Surrogate-model predictions

According to estimated r2SCAN+rVV10, a film of Pd3B (110) (Pnma) on V (110) (Im-3m) has a work of separation of 4.4 J/m².
According to estimated r2SCAN+rVV10, a film of MnAl (201) (P4/mmm) on SnO2 (110) (P4_2/mnm) (remark: this method failed a lab check: work of separation) has a work of separation of 2.2 J/m².
At the estimated r2SCAN+rVV10 level, Fm-3m ThGe(100) on P4/mmm FePt(100) shows a work of separation of 3.4 J/m².
According to estimated r2SCAN+rVV10, Sn (100)/olivine-type BeAl2O4 (101) (remark: this method failed a lab check: a work of adhesion's change between two substrates) has a work of separation of 0.6 J/m².
According to estimated r2SCAN+rVV10, a film of BaAg5 (11-21) (P6/mmm) on SrHg (111) (Pm-3m) has a work of separation of 1.4 J/m².
According to estimated r2SCAN+rVV10, a film of ScAlO3 (001) (Pnma) on MgPdF6 (01-12) (R-3) has a work of separation of 1.5 J/m².
At the estimated r2SCAN+rVV10 level, Fd-3m LuRh2(111) on C2/c ZnSiO3(100) (remark: this method failed a lab check: work of separation) shows a work of separation of 3.6 J/m².
At the estimated r2SCAN+rVV10 level, a film of PtSe2 (0001) (P-3m1) on ScS (100) (Fm-3m) shows a work of separation of 0.9 J/m².
At the estimated r2SCAN+rVV10 level, Pt(001) on Zr-ended SrZrO3(010) (orthorhombic perovskite structure) (remark: this method failed a lab check: a work of adhesion's change between two substrates) shows a work of separation of 1.6 J/m².
According to estimated r2SCAN+rVV10, a film of Ta2Ni (110) (I4/mcm) on IrO2 (100) (P4_2/mnm) has a work of separation of 5.6 J/m².
According to estimated r2SCAN+rVV10, a film of CsS (011) (Immm) on ZnSnSb2 (101) (I-42d) has a work of separation of 0.4 J/m².
According to estimated r2SCAN+rVV10, a film of W (100) (Im-3m) on TaRu (101) (P4/mmm) has a work of separation of 5.3 J/m².
According to estimated r2SCAN+rVV10, a film of Pb (111) (Fm-3m) on Sc2O2S (0001) (P6_3/mmc) (remark: this method failed a lab check: work of separation) has a work of separation of 0.5 J/m².
At the estimated r2SCAN+rVV10 level, a film of NbRh3 (110) (Pm-3m) on W (111) (Im-3m) shows a work of separation of 5.9 J/m².
At the estimated r2SCAN+rVV10 level, a film of NbPd3 (101) (I4/mmm) on Li3As (10-10) (P6_3/mmc) (remark: this method failed a lab check: work of separation) shows a work of separation of 2.1 J/m².
At the estimated r2SCAN+rVV10 level, a film of PtCoO2 (0001) (R-3m) on FePd (001) (P4/mmm) shows a work of separation of 6.1 J/m².
According to estimated r2SCAN+rVV10, a film of SiO2 (101) (I-42d) on P (010) (Cmce) has a work of separation of 0.9 J/m².
At the estimated r2SCAN+rVV10 level, a film of Hf (10-10) (P6_3/mmc) on Rh (111) (Fm-3m) shows a work of separation of 5.5 J/m².
At the estimated r2SCAN+rVV10 level, P63/mmc Be(10-10) on Fm-3m Cu(111) shows a work of separation of 3.5 J/m².
At the estimated r2SCAN+rVV10 level, Au (001)/β-YF3-type YF3 (010) (remark: this method failed a lab check: a work of adhesion's change between two substrates) shows a work of separation of 0.4 J/m².
At the estimated r2SCAN+rVV10 level, a film of NbGe2 (10-10) (P6_222) on Zr5Te4 (100) (I4/m) shows a work of separation of 1.1 J/m².
According to estimated r2SCAN+rVV10, TiN(001) on Ni2Si(100) (Co2Si structure) (remark: this method has passed no lab check, and failed one on pairs that react) has a work of separation of 2.1 J/m².
At the estimated r2SCAN+rVV10 level, a film of CoSi2 (110) (Fm-3m) on Cu (100) (Fm-3m) shows a work of separation of 3.3 J/m².
According to estimated r2SCAN+rVV10, a film of Ni2Si (100) (Pnma) on SnSe (100) (Pnma) (remark: this method failed a lab check: work of separation) has a work of separation of 1.5 J/m².